Throughout this document, values are a machine-learned model's estimates of what the named functional would produce, not calculations or measurements. Some random noise has been added.

[surrogate HSE06] The pair binding energy (neutral charge states, negative if unbound) for the nearest-neighbour configuration of interstitial Co and the Li_i defect in SiGe, ordered as zinc blende (the real alloy is random) is about 0.9 eV.
Surrogate HSE06 interstitial detachment energy (cost of moving the added interstitial far from the cluster, all species neutral) for the defect in silicon made by adding a single Li interstitial to a monovacancy with one C substituted in its first shell: 2.4 eV.
The value we adopt for the surrogate r2SCAN interface segregation energy (referenced to the dopant inside the semiconductor, negative if the best interface site attracts it) of the Cr interstitial located at the SiGe(001)/amorphous ScTaO4 boundary (remark: an idealized interface; a learned potential made the glass) is -2.2 eV.
In this work, the relaxed work of separation (impurity left on the energetically preferred surface) for the Os(0001)/NiGe(111) (MnP structure) interface with S impurities at 4.9e14 cm⁻² (remark: this method has passed no lab check, and failed one on pairs that react) at the surrogate r2SCAN+rVV10 level is 1.0 J/m2.
In surrogate HSE06, the defect-defect binding energy associated with Sr at a site normally held by Ge in the first coordination shell of substitutional Sr on the Si site in SiGe, ordered as zinc blende (the real alloy is random) (remark: all defects neutral) is 2.4 eV.
For a system consisting of the 1NN complex of Ni occupying one B site with an interstitial Cu atom in BAs (F-43m), the surrogate HSE06 neutral-pair binding energy (positive when the pair is more stable than its separate neutral parts) is 1.4 eV.
Entry for the Pd(111)/B-type pentoxide-type Ta2O5(100) junction incorporating an amount of F equivalent to 0.82 ML (remark: this method failed a lab check: a work of adhesion's change between two substrates): surrogate r2SCAN+rVV10 interfacial work of separation (both surfaces relaxed, impurity retained by the one that binds it more strongly) = about 1.1 J/m².
At the surrogate HSE06 level, the pair binding energy for Cr on the Al sublattice and an extra W atom between lattice sites on neighbouring sites in θ-Al2O3 (remark: all defects neutral) is 3.1 eV.
The relaxed separation energy per unit area obtained with surrogate r2SCAN+rVV10 for Cu(111) on rhombohedral trifluoride-type AlF3(01-12) with 0.38 ML of B trapped beneath the film (remark: this method failed a lab check: a work of adhesion's change between two substrates) is 0.3 J/m2.
Result for the first-neighbour pair formed by a single Co interstitial and a single B interstitial in germanium, surrogate HSE06 level, neutral-pair binding energy (positive when the pair is more stable than its separate neutral parts): 1.8 eV.
In surrogate HSE06, the binding energy (neutral pair relative to its separate neutral parts, positive if bound) associated with interstitial N immediately neighbouring interstitial Cl in Al2O3 (C2/m) is about 1.87 eV.
Result for an extra Na atom between lattice sites where amorphous Ga2O3 meets Si3Ge(001) (remark: an idealized interface; a learned potential made the glass), surrogate r2SCAN level, dopant segregation energy (best interface site relative to the semiconductor interior, negative if the interface is preferred): -4.0 eV.
For a pair of adjacent defects in monolayer WS2 comprising the Mo adatom and an adsorbed Au atom (remark: all defects neutral), the pairwise binding energy at the surrogate HSE06 level of theory is 2.4 eV.
This section concerns zircon, ZrSiO4 containing one W atom in place of a host Zr atom and Te at a site normally held by O as nearest neighbours, whose neutral complex binding energy in surrogate HSE06 is 1.6 eV.
